Mg₃Sn/ZrO₂ gate stack
functional: ML-r²SCAN
remark: a learned potential made the glass
unrelaxed W_sep: 1.93 J/m^2

crystalline W3Al on amorphous HfSiO4 with 2 O/nm² between them
functional: ML-r²SCAN
remark: a learned potential made the glass
unrelaxed W_sep: 1.67 J/m^2